ML-r2SCAN predicts that Zr2V2C3 (C2/m) has a vibrational Helmholtz energy A_vib at 1000 K of -181 meV/atom.

ML-r2SCAN+U gives Co1 Ni1 O6 Te2 (C2, monoclinic) a vibrational Helmholtz energy A_vib at 1000 K of -255 meV/atom.

ML-r2SCAN predicts that Mn1 N1 (Cmcm, orthorhombic) has a vibrational Helmholtz energy A_vib at 1000 K of -204 meV/atom.

ML-r2SCAN predicts that Cu3 Sn4 Sr3 (I4̄3d, cubic) has a vibrational Helmholtz energy A_vib at 1000 K of -509 meV/atom.

ML-r2SCAN gives CaZn2Cu2P9 (Aea2) a vibrational Helmholtz energy A_vib at 1000 K of -312 meV/atom.

ML-r2SCAN predicts that ordered Mg₀.₂₅Zn₀.₅Cd₀.₂₅SnP₂ (P1̄, triclinic) has a vibrational Helmholtz energy A_vib at 1000 K of -350 meV/atom.

ML-r2SCAN+rVV10 gives K2 P3 (Fmmm, orthorhombic) a vibrational Helmholtz energy A_vib at 1000 K of -392 meV/atom.

ML-r2SCAN gives Gd3In5O12 (Ia-3d) a vibrational Helmholtz energy A_vib at 1000 K of -267 meV/atom.

ML-r2SCAN+rVV10 gives Bi4Te3 (R-3m) a vibrational Helmholtz energy A_vib at 1000 K of -589 meV/atom.

ML-r2SCAN+rVV10 predicts that F1 Ta1 Te3 Ti1 (P3m1, trigonal) has a vibrational Helmholtz energy A_vib at 1000 K of -434 meV/atom.

ML-r2SCAN gives HfB2C2 (P4/mbm) a vibrational Helmholtz energy A_vib at 1000 K of -95 meV/atom.

ML-r2SCAN gives Ag1 Ca2 Pt2 (Immm, orthorhombic) a vibrational Helmholtz energy A_vib at 1000 K of -477 meV/atom.

ML-r2SCAN predicts that Be6 Ga5 Ni1 (Cmmm, orthorhombic) has a vibrational Helmholtz energy A_vib at 1000 K of -264 meV/atom.

ML-r2SCAN+rVV10 gives O1 S4 Sb1 (C2/m, monoclinic) a vibrational Helmholtz energy A_vib at 1000 K of -329 meV/atom.

ML-r2SCAN gives Ag1 F6 Sr1 (R3̄, rhombohedral) a vibrational Helmholtz energy A_vib at 1000 K of -340 meV/atom.

ML-r2SCAN+rVV10 gives HgSb3S8 (R-3m) a vibrational Helmholtz energy A_vib at 1000 K of -392 meV/atom.

ML-r2SCAN gives PtPd2(SbO4)2 (Fddd) a vibrational Helmholtz energy A_vib at 1000 K of -223 meV/atom.

ML-r2SCAN+U predicts that Mn1 O6 Y3 (Cmc2₁, orthorhombic) has a vibrational Helmholtz energy A_vib at 1000 K of -231 meV/atom.

ML-r2SCAN gives Mo1 O6 Sc2 (P4₂/mnm, tetragonal) a vibrational Helmholtz energy A_vib at 1000 K of -198 meV/atom.

ML-r2SCAN gives Co3 Cu2 S6 (C2/m, monoclinic) a vibrational Helmholtz energy A_vib at 1000 K of -296 meV/atom.

ML-r2SCAN+rVV10 gives Mn1 Nb1 Se3 (R3̄, rhombohedral) a vibrational Helmholtz energy A_vib at 1000 K of -420 meV/atom.

ML-r2SCAN gives P1 Pr1 Pt3 (P4mm, tetragonal) a vibrational Helmholtz energy A_vib at 1000 K of -455 meV/atom.

ML-r2SCAN gives Al8In4Se3S6 (R-3m) a vibrational Helmholtz energy A_vib at 1000 K of -362 meV/atom.

ML-r2SCAN+rVV10 gives ordered Mg₄Zn₄.₅Cd₁.₅Al₂Te₁₃ (I4̄2m, tetragonal) a vibrational Helmholtz energy A_vib at 1000 K of -463 meV/atom.